YGa₂(0001) on a CuGaSe₂(101) substrate, coincidence cell 2 by ML-r2SCAN+rVV10 (remark: this method failed a lab check) -> work of separation 2.20 J/m^2
I4/mmm In(001) on Fm-3m Mg2Sn(111) by ML-r2SCAN+rVV10 (remark: this method failed a lab check) -> work of separation 0.85 J/m^2